Rough figures, taken from calculations and perturbed at random.

Going by approximate HSE06 with spin–orbit coupling, the CBO (In0.1875Al0.8125Sb relative to Zn0.625Mg0.375Te) for Zn0.625Mg0.375Te/In0.1875Al0.8125Sb on InP0.5625Sb0.4375(110) (remark: this method failed a lab check: barrier for electrons) should be about -0.15 eV.
The value we adopt for the approximate HSE06 with spin–orbit coupling CBO (GaAs0.4375Sb0.5625 relative to In0.5625Al0.25Ga0.1875As) of In0.5625Al0.25Ga0.1875As/GaAs0.4375Sb0.5625 on GaAs0.4375Sb0.5625(001) is about 0.2 eV.
This section concerns Si0.71875Ge0.28125/Si0.46875Ge0.53125 on Si(001), whose CBO (Si0.46875Ge0.53125 relative to Si0.71875Ge0.28125) in approximate HSE06 with spin–orbit coupling is about -0.14 eV.
In approximate HSE06 with spin–orbit coupling, the CBO (Si0.21875Ge0.65625Sn0.125 relative to Ge) associated with the Ge/Si0.21875Ge0.65625Sn0.125 heterojunction, (001) orientation, at the in-plane lattice constant of Ge is 0.0 eV.
Approximate HSE06 with spin–orbit coupling predicts the CBO (GaP relative to AlP) for AlP/GaP on GaAs0.1875P0.8125(001) to be about 0.5 eV.
Applied to Al0.5Ga0.5As/Al0.9375Ga0.0625As on In0.5Ga0.5P(001), approximate HSE06 with spin–orbit coupling gives the CBO (Al0.9375Ga0.0625As relative to Al0.5Ga0.5As) as about -0.5 eV.
Q: What is the approximate HSE06 with spin–orbit coupling CBO (In0.0625Al0.75Ga0.1875Sb relative to In0.1875Al0.5Ga0.3125Sb) for the In0.1875Al0.5Ga0.3125Sb/In0.0625Al0.75Ga0.1875Sb heterojunction, (001) orientation, at the in-plane lattice constant of GaSb? A: -0.04 eV.
The short answer is that the approximate dielectric-dependent hybrid with spin–orbit coupling CBO (β-Ga2O3 relative to β-Al0.5In0.25Ga1.25O3) for the β-Al0.5In0.25Ga1.25O3/β-Ga2O3 heterojunction, (010) orientation, at the in-plane lattice constant of β-Al0.75Ga1.25O3 is about -0.17 eV.
For a system consisting of Ca0.5Pb0.5Zr0.25Hf0.75O3/SrZrO3 on SrZrO3(001) (remark: this method failed a lab check: barrier for electrons), the approximate dielectric-dependent hybrid with spin–orbit coupling CBO (SrZrO3 relative to Ca0.5Pb0.5Zr0.25Hf0.75O3) is 0.13 eV.
In the case of the Hg0.3125Cd0.6875S/CdS heterojunction, (001) orientation, at the in-plane lattice constant of CdS, the CBO (CdS relative to Hg0.3125Cd0.6875S) from approximate HSE06 with spin–orbit coupling is about 0.3 eV.
Estimated CBO (Hg0.3125Cd0.5625Mg0.125Se relative to In0.9375Ga0.0625As0.875Sb0.125) for the In0.9375Ga0.0625As0.875Sb0.125/Hg0.3125Cd0.5625Mg0.125Se heterojunction, (110) orientation, at the in-plane lattice constant of InP0.5Sb0.5 (remark: a layer has next to no gap; this method failed a lab check: barrier for electrons) (approximate HSE06 with spin–orbit coupling): 0.38 eV.
For the β-Al1.25Ga0.75O3/β-Al1.5Ga0.5O3 heterojunction, (010) orientation, at the in-plane lattice constant of β-Al1.25Ga0.75O3, the CBO (β-Al1.5Ga0.5O3 relative to β-Al1.25Ga0.75O3) expected from approximate dielectric-dependent hybrid with spin–orbit coupling is 0.31 eV.
Property: CBO (In0.875Al0.125As0.875Sb0.125 relative to Al0.4375Ga0.5625Sb); system: Al0.4375Ga0.5625Sb/In0.875Al0.125As0.875Sb0.125 on InAs(001); approximate HSE06 with spin–orbit coupling value: about -1.2 eV.
As for the La0.5Y0.5ScO3/KTaO3 heterojunction, (001) orientation, at the in-plane lattice constant of KTaO3 (remark: this method failed a lab check: barrier for electrons), the CBO (KTaO3 relative to La0.5Y0.5ScO3) with approximate dielectric-dependent hybrid with spin–orbit coupling comes out at -2.53 eV.
